README: all listed values are machine-learned estimates of what the stated method would give and should not be cited as calculations or measurements. Some random noise has been added.

The best-site segregation energy (interface minus semiconductor interior) that surrogate r2SCAN assigns to the P-on-Si substitution at the boundary between Si(001) and a film of Pb (fcc) (remark: an idealized interface) is -0.8 eV.
Going by surrogate r2SCAN, the dopant segregation energy (positive if the dopant prefers the semiconductor interior to every interface site) for one Mn atom in an interstitial position at the interface of HfIr3 on Si(001) (remark: an idealized interface) should be about -3.20 eV.
Property: dopant segregation energy (positive if the dopant prefers the semiconductor interior to every interface site); system: a single Cl interstitial at the boundary between SiGe(110) and a film of Sb (remark: an idealized interface); surrogate r2SCAN value: -3.2 eV.
When a substitutional C atom at the interface of Ir on Si(111) (remark: an idealized interface) is treated with surrogate r2SCAN, the interfacial segregation energy is about -0.9 eV.
The entry for an interface between amorphous Zr0.6Tm0.4O1.54N0.17 and Si(001) containing the Ni_i defect (remark: an idealized interface; a learned potential made the glass) records the surrogate r2SCAN best-site segregation energy as -1.7 eV.
This section concerns substitutional Sb on the Si site at an interface site in the PtZn (relaxed from COD 1522602)/SiGe(110) stack (remark: an idealized interface), whose interface segregation energy (referenced to the dopant inside the semiconductor, negative if the best interface site attracts it) in surrogate r2SCAN is about -0.8 eV.
